ML estimates for materials that may not exist (not simulated directly):

We ran ML-r²SCAN+rVV10 with HSE06 band edges on ZnWO4(110)/cubic CdS(110) and found that its valence offset (film less substrate) is -1.8 eV. We ran ML-DFT-HSE06 on KMg2FeAlGe3O12 (P1) and found that its estimated band gap is 2.5 eV. We ran ML-DFT-r2SCAN on GaCo5Zn5GeS16 (P1, no. 1) and found that its shear modulus is 37 GPa. We ran ML-DFT-r2SCAN on GaMg3Sr (P2_1/m, no. 11) and found that its plasma frequency is 3.6 eV. When Cl on Se's site in Y2ZrSe9 (Cm) is calculated with ML-r²SCAN+rVV10 with HSE06 band edges (remark: further charges may be stable), the transition level above valence band (0/-1) is 0.9 eV. We ran an ML model of a learned potential on amorphous Ga35Te55S10 and found that its density is 5.0 g/cm³. We ran ML-DFT-HSE06 on ZrC (P213) and found that its estimated band gap is 0.1 eV. When the LuSbO4(100) surface (C2/c, no. 15) (from the bulk band edges) is calculated with ML-DFT-HSE06, the ionization energy is 7.9 eV. When Sr(001) on an Al2O3(100) (β-gallia structure) substrate is calculated with ML-r²SCAN+rVV10 (remark: this method failed a lab check), the work of separation is 0.5 J/m². When melt-quenched amorphous Ge0.11As0.59Se0.3 is calculated with ML-r²SCAN+D3 (remark: a learned potential made the glass), the formation energy is 0.0 eV/atom. When melt-quenched amorphous Al0.64Ge0.17Y0.1B0.09O1.58 is calculated with ML-DFT-r2SCAN (remark: a learned potential made the glass), the static dielectric constant is 9. We ran ML-r²SCAN with hybrid band edges on the 1L-MoS2/a-Ti0.8Ga0.2O1.9 interface (remark: a learned potential made the glass; this method failed a lab check) and found that its electron barrier is 0.6 eV. When InGa3(BO3)4 (R3) is calculated with ML-r²SCAN+rVV10, the shear modulus is 90 GPa. We ran ML-DFT-r2SCAN on TiGaScZnO6 (P2/m, no. 10) (temp. 300 K) and found that its isotopically pure lattice thermal conductivity is 5 W/(m K). We ran ML-r²SCAN+rVV10 on melt-quenched amorphous Ga0.23Ge0.12Si0.12Se0.53 (remark: a learned potential made the glass) and found that its formation energy is -0.4 eV/atom. We ran ML-DFT-r2SCAN on AlFe8In3 (R3m, no. 160) and found that its shear modulus is 51 GPa.